These calculated values have been blurred a little, so none is exact

formula	space group	case	method	remark	result
polar orthorhombic HfO2	-	C on O's site next to F on O's site	approximate HSE06	the host may rearrange around C_O–F_O(+7); C_O–F_O(+7) may not be converged; the host may rearrange around C_O(+6); C_O(+6) may not be converged	binding energy evaluated at the host's own trapped hole's level -1.7 eV
4H-SiC	-	Ga_Si substitutional defect next to Si at a site normally held by C	approximate HSE06	Ga_Si–Si_C(+5) can rearrange into a lower defect; Ga_Si–Si_C(+5) may not be converged; Ga_Si–Si_C can rearrange into a lower defect	binding energy (positive if they attract) (Ga_Si(0) + Si_C(+1) + 4 h⁺ → Ga_Si–Si_C(+5)) 0.97 eV
wurtzite ZnO	P63mc	Sn-on-Zn substitution directly beside the S-on-O substitution	approximate HSE06	-	Fermi-level-dependent binding energy at the conduction band's bottom -0.12 eV
tetragonal rutile SnO2	-	In on Sn's site next to Zn on Sn's site	approximate HSE06	-	reaction energy gain for In_Sn(-1) + Zn_Sn(-1) → In_Sn–Zn_Sn(-2) 0.15 eV
InGaZnO4	P2/m	1NN complex of one N atom in place of a host O atom with Sn substituting for Ga, an ordered alloy	approximate HSE06	the host may rearrange around N_O–Sn_Ga(+3); the host may rearrange around N_O(+2)	binding energy (positive if they attract) (N_O(+2) + Sn_Ga(+1) → N_O–Sn_Ga(+3)) -0.27 eV
beta-Ga2O3	C2/m	Al_Ga substitutional defect and the S_O substitutional defect on neighbouring sites	approximate HSE06	-	charge-neutral pair binding energy -0.18 eV
α-quartz SiO2	P3221	single B atom replacing Si and Al occupying one Si site on neighbouring sites	approximate HSE06	the host may rearrange around Al_Si–B_Si(0)	binding energy (positive if they attract) (between neutral defects) 1.24 eV
wurtzite GaN	-	Zn_Ga-V_N pair	approximate HSE06	-	pair binding energy at total charge 0 1.05 eV
α-Al2O3	-	C occupying one Al site in the first coordination shell of Ga occupying one Al site	approximate HSE06	C_Al–Ga_Al(-1) has rearranged away from the named sites	binding energy of the -1 complex 0.62 eV
wurtzite AlN	P63mc	complex of Hf at a site normally held by Al and a vacancy on the Al sublattice at nearest-neighbour separation	approximate HSE06	v_Al can rearrange into a lower defect	binding energy of the pair in charge state -2 2.11 eV
monoclinic ZrO2	-	scandium on the zirconium site beside a C_O substitution	approximate HSE06	-	binding energy of the -3 complex -1.12 eV
bixbyite In2O3	-	N at a site normally held by O and Mg substituting for In side by side	approximate HSE06	the host may rearrange around Mg_In–N_O(+4)	binding energy (positive if they attract) (Mg_In(0) + N_O(+4) → Mg_In–N_O(+4)) 2.27 eV